Estimated by a model fitted to DFT

When Ta interstitial in the 0 charge state in BAs (F-43m) (zinc-blende) is calculated with ML-estimated r2SCAN, the energy barrier for diffusion (excluding formation) is 2.52 eV.

When the S_O–V_O complex in charge state 0 in ZrO2 (tetragonal) is calculated with ML-estimated r2SCAN, the hopping barrier for long-range diffusion is 2.35 eV.

When Pt in interstitial configuration in the 0 charge state in In2O3 (Ia-3) (bixbyite) is calculated with ML-HSE06, the migration barrier is 1.33 eV.

We ran surrogate HSE06 on migration of the vanadium interstitial in bixbyite Sc2O3 (3+ charge state) and found that its migration barrier is 1.84 eV.